Surrogate-model predictions for possibly hypothetical materials (not calculations).

Formula & Space group & System & Method & Formation enthalpy [eV] \\
\hline
trigonal K2Ni2Si2O7 & P-31m & neutral V(O), O-rich & ML-r2SCAN+U & 6.09 \\